Machine-learning estimates, not calculations

{"formula": "monoclinic HfO2", "sg": "P21/c", "case": "Fe on Hf's site next to interstitial F", "xc": "ML-HSE06", "pair binding energy for Fe_Hf⁻ + Fᵢ⁻ -> (Fe_Hf-Fᵢ)²⁻ (positive if bound) [eV]": -0.05}
{"formula": "zinc-blende Si₀.₅Ge₀.₅", "case": "Al_Si-P_Ge, ordered alloy structure", "xc": "surrogate HSE06", "pair binding energy for Fermi level in the middle of the gap (positive if bound) [eV]": 0.73}
{"formula": "alpha-Al₂O₃", "sg": "R3̄c", "case": "Na_Al-Cuᵢ", "xc": "surrogate HSE06", "pair binding energy for neutral pair from neutral constituents (positive if bound) [eV]": 9.99}
{"formula": "tetragonal GeO₂", "case": "Ca_Ge-F_O", "xc": "estimated HSE06", "pair binding energy for Ca_Ge⁰ + F_O⁺ -> (Ca_Ge-F_O)⁺ (positive if bound) [eV]": 0.98}
{"formula": "wurtzite GaN", "case": "Nb_Ga-v_N", "xc": "ML-HSE06", "pair binding energy for neutral pair from neutral constituents (positive if bound) [eV]": 1.87}
{"formula": "zinc-blende GaAs", "sg": "F-43m", "case": "O on As's site next to interstitial N", "xc": "ML-HSE06", "pair binding energy for O_As⁺ + Nᵢ⁻ -> (O_As-Nᵢ)⁰ (positive if bound) [eV]": 1.74}
{"formula": "3C-SiC", "sg": "F4̄3m", "case": "Cl_C-O_C", "xc": "ML-HSE06", "pair binding energy for Cl_C⁺ + O_C⁺ -> (Cl_C-O_C)²⁺ (positive if bound) [eV]": 0.64}
{"formula": "2H-MoS₂", "sg": "P6₃/mmc", "case": "Ga_S-Nb_Mo", "xc": "ML-HSE06", "pair binding energy for Ga_S⁻ + Nb_Mo⁻ -> (Ga_S-Nb_Mo)²⁻ (positive if bound) [eV]": -0.73}
{"formula": "Si-I", "case": "Pt_Si-Siᵢ", "xc": "ML-estimated HSE06", "pair binding energy for Pt_Si⁰ + Siᵢ⁺ -> (Pt_Si-Siᵢ)⁺ (positive if bound) [eV]": 2.32}
{"formula": "beta-Ga₂O₃", "case": "Mg_Ga-Te_O", "xc": "estimated HSE06", "pair binding energy for Mg_Ga⁻ + Te_O⁴⁺ -> (Mg_Ga-Te_O)³⁺ (positive if bound) [eV]": 2.2}
{"formula": "wurtzite ZnO", "case": "Hf_Zn-Kᵢ", "xc": "ML-predicted HSE06", "pair binding energy for Fermi level at the conduction band minimum (positive if bound) [eV]": -0.91}
{"formula": "C", "sg": "Fd-3m", "case": "As on C's site next to interstitial vanadium (V, which isn't a vacancy)", "xc": "ML-predicted HSE06", "pair binding energy for As_C⁺ + vanadiumᵢ⁺ -> (As_C-vanadiumᵢ)²⁺ (positive if bound) [eV]": -0.44}